Machine-learning estimates, not calculations

wurtzite BeO, Li on Be's site next to Si on Be's site by estimated HSE06 -> energy released by the reaction Li_Be(-1) + Si_Be(-2) → Li_Be–Si_Be(-3) -0.6 eV
β-Ga2O3, nearest-neighbor pair of Si on the Ga site and a Fe atom occupying a Ga site by estimated HSE06 -> binding energy of the 0 complex 0.47 eV
Cu2O in Pn-3m, La on Cu's site next to Nb on Cu's site by ML-predicted HSE06 -> Fermi-level-dependent binding energy at mid-gap -0.2 eV
monoclinic HfO2 in P21/c, single Cu atom replacing Hf directly beside Li at an interstitial site by estimated HSE06 -> binding energy for E_F pinned at mid-gap 1.66 eV
InGaZnO4 in P2/m, iron on the indium site next to a magnesium atom occupying a gallium site, an ordered alloy by estimated HSE06 -> binding energy (positive if they attract) (Fermi level at mid-gap) 0.03 eV
3C-SiC in #216, complex of a vanadium atom occupying a carbon lattice site and the potassium interstitial by ML-HSE06 -> binding energy (positive if they attract) (vanadium_C(+1) + K_i(+1) → vanadium_C–K_i(+2)) -0.03 eV
wurtzite AlN in P63mc, complex of a C_Al substitution and a La_Al substitution by ML-HSE06 -> E_B (neutral) 1.13 eV
cubic CeO2, Ca on Ce's site next to a vacancy of Ce by surrogate HSE06 -> binding energy (positive if they attract) (Fermi level at mid-gap) -0.19 eV
low quartz (SiO2), Nb_Si-Si_O pair by ML-HSE06 -> pair binding energy for a Fermi level at mid-gap 1.74 eV
rhombohedral LaAlO3, Cu at an Al site paired with an In_Al substitution by surrogate HSE06 -> energy released by the reaction Cu_Al(+2) + In_Al(0) → Cu_Al–In_Al(+2) 0.11 eV
diamond, 1NN complex of the H_i defect with B substituting for C by ML-predicted HSE06 -> stabilization energy of the pair in B_C(-1) + H_i(+1) → B_C–H_i(0) 2.07 eV
zinc-blende SiGe in F-43m, one As atom in place of a host Ge atom with a vacant Ge site as its nearest neighbour, an ordered alloy by estimated HSE06 -> complex binding energy with E_F at mid-gap 0.72 eV
Si2N2O in Cmc21, single N atom replacing O paired with a single N vacancy at nearest-neighbour distance by estimated HSE06 -> pair binding energy at total charge -2 -0.3 eV
c-In2O3, 1NN complex of substitutional I on the O site with Nb substituting for In by ML-predicted HSE06 -> binding energy (positive if they attract) (I_O(+3) + Nb_In(+2) → I_O–Nb_In(+5)) -1.38 eV
monoclinic ZrO2, Al_Zr-O_i pair by ML-HSE06 -> neutral complex dissociation energy 1.16 eV
h-BN in P63/mmc, N in place of one B atom next to substitutional Zn on the B sublattice by ML-estimated HSE06 -> binding energy, neutral complex from neutral partners 2.41 eV
zinc-blende CdTe, N atom occupying a Te site next to Zn at a Cd site by ML-estimated HSE06 -> association energy for N_Te(-1) + Zn_Cd(0) → N_Te–Zn_Cd(-1) -0.1 eV
molybdenite (MoS2) in P63/mmc, C on S's site next to interstitial Mn by ML-HSE06 -> complex binding energy for total charge +1 2.03 eV
wurtzite ZnO, complex of Cl in place of one O atom and a Ge atom occupying a Zn site by ML-predicted HSE06 -> binding energy (positive if they attract) (Cl_O(+1) + Ge_Zn(0) → Cl_O–Ge_Zn(+1)) 0.05 eV
quartz-type GeO2, first-neighbour pair formed by the Br_O substitutional defect and one Mg atom in place of a host Ge atom by ML-predicted HSE06 -> binding energy (positive if they attract) (Br_O(+1) + Mg_Ge(0) → Br_O–Mg_Ge(+1)) 1.87 eV
HfZrO4 in Pc, single C atom replacing O next to the Re_Hf substitutional defect, an ordered alloy by ML-predicted HSE06 -> complex binding energy for total charge -3 0.46 eV
wurtzite GaN, Te substituting for N next to In substituting for Ga by estimated HSE06 -> binding energy (positive if they attract) (between neutral defects) -0.1 eV
β-Si3N4, Ag on Si's site next to B on Si's site by surrogate HSE06 -> binding energy (positive if they attract) (between neutral defects) 0.99 eV
rock-salt MgO, N at a site normally held by O immediately neighbouring C substituting for O by ML-HSE06 -> energy gain upon C_O(-2) + N_O(-1) → C_O–N_O(-3) -0.55 eV